Estimates from a network trained on simulations (not first-principles results)

crystal	symmetry	functional	bulk modulus K [GPa]
Nb$_3$Se$_4$	P$\bar{3}$m1	ML-r2SCAN+rVV10	79
PrNi2SbN	Cmcm	ML-r2SCAN meta-GGA	134
PtMnFeSe$_3$	P2$_1$/m	ML-r2SCAN+rVV10	31
Ca$_8$Ag$_2$Bi	C2/m	ML-r2SCAN meta-GGA	25
La$_3$HfMgZn$_2$	R$\bar{3}$m	ML-r2SCAN meta-GGA	46
SrGaSn	P3m1	ML-r2SCAN meta-GGA	42
ScNb2Ge2	I4/mmm	ML-DFT (PBEsol)	144
CaLa$_2$Co$_2$	P4/mbm	ML-r2SCAN meta-GGA	40
Ca2LaSnN	P4/mmm	ML-r2SCAN meta-GGA	65
CaNb(LaO$_3$)$_2$	R$\bar{3}$	ML-r2SCAN meta-GGA	132
Hf$_8$Si$_5$N$_3$	R$\bar{3}$m	ML-r2SCAN meta-GGA	171
Ca$_2$Co$_2$CP$_2$	C2/m	ML-r2SCAN meta-GGA	92
Al$_{18}$Zn$_{25}$Ga$_5$Sn$_{12}$	C2/m	ML-r2SCAN meta-GGA	69
CuC3NH4I	P-1	ML-r2SCAN+rVV10	17
Mg$_2$Ag$_4$Zn$_3$	C2/m	ML-r2SCAN meta-GGA	86
ThTe$_2$ (thorium ditelluride)	P$\bar{6}$2m	ML-r2SCAN meta-GGA	67